## CuAlO$_2$(01-12) [R-3m]/HfSiO$_4$(101) [I4$_1$/amd] stack
ML-r2SCAN+rVV10 results
interface dipole Δ: 0.6 eV

## K$_3$Bi(0001) [P6$_3$/mmc]/FeSi(110) [P2$_1$3] stack
ML-r2SCAN+rVV10 results
interface dipole Δ: -3.2 eV